Output of a DFT surrogate

ML-HSE06 run on rhombohedral FeVAl2O6 (No. 148) finished: predicted band gap = 2.32 eV
ML-r2SCAN with HSE06 band edges run on cubic Mg2SiO4 (magnesium orthosilicate) (No. 227), substitutional indium on the silicon site, in the growth environment that most promotes this defect (remark: further charges may be stable) finished: formation energy with Fermi level in mid gap = 1.57 eV
ML-r2SCAN+rVV10 run on I41/amd ZrSiO4(100) on Pm-3m CsCl(110) (remark: this method failed a lab check) finished: work of separation = 0.60 J/m²
ML-r2SCAN+rVV10 with HSE06 band edges run on hexagonal La3Al6SiAgSe16 (No. 173), substitutional strontium on the silver site (remark: further charges may be stable) finished: transition level above valence band (+1/0) = 2.60 eV